Estimates, from a fitted model

compound | ML-estimated band gap [eV]
BeSiAs₂ (I4̄2d) 1.71
BaTeS2 (P-421m) 1.87
BaSb2H2S5 2.35
Li2S0.4O0.6 5.00
Sm₁.₉Gd₀.₁O₃ 4.99
AuMoSbS2 0.85
EuScCu₀.₄₆Tl₀.₅₄S₃ 1.48
RbSc₂AgSe₄ 1.43
Rb₀.₀₁K₀.₉₉Na₃Te₂ 2.60
Fe₁.₁Al₀.₉O₃ 2.26
Cs₃HgI₅ (Pnma) 3.06
CaHgGeSe₄ 2.25
Cs₃As₀.₈Sb₀.₂ 0.97
BaS0.2O0.8 3.51
MgSiCl₂O₄ 5.07
Y₃SiAgO₇ 4.37